Surrogate-model predictions

Formula & Symmetry & Case & Theory & Result \\
\hline
monoclinic HfO2 & - & interstitial Be next to interstitial N & estimated HSE06 & energy lowering upon pairing, Be_i(+2) + N_i(-3) → Be_i–N_i(-1) 2.75 eV \\
alpha-Al2O3 & - & one Fe atom in place of a host Al atom paired with an interstitial Cu atom at nearest-neighbour distance & ML-HSE06 & binding energy (positive if they attract) (Fermi level at mid-gap) 0.92 eV \\
silicon & - & O_i interstitial beside an O_Si substitution & estimated HSE06 & binding energy for O_Si(0) + O_i(0) → O_Si–O_i(0) 1.31 eV \\
monoclinic ZrO2 & P21/c & Ga_O-K_i complex & ML-estimated HSE06 & energy released by the reaction Ga_O(-1) + K_i(+1) → Ga_O–K_i(0) 0.59 eV \\